Machine-learning estimates for possibly hypothetical materials (not simulated directly)

Formula; Symmetry; Case; Method; VBM depth below vacuum [eV]
MnZrO3; R-3; (10-14) surface, from the bulk band edges; ML-r2SCAN+U; 6.03